A fitted model's guesses for possibly hypothetical materials (not calculations):

Calculations on Cs$_{2}$Te [Fm$\bar{3}$m] with ML-r²SCAN+rVV10 yield a mean sound speed of 1.19 km/s.
With ML-r²SCAN+rVV10, we obtain for AgSeS$_{2}$O$_{8}$ [C2/m] an elastic constant (C11) of 54 GPa.
Calculations on Zn2Ga24NiPd2Au4 [C2/m] with ML-DFT (r2SCAN) yield a highest plasma frequency of 6.1 eV.
With ML-r²SCAN+rVV10, we obtain for Ba$_{3}$LaTe$_{4}$ [Cmmm] a universal anisotropy index of 2.4.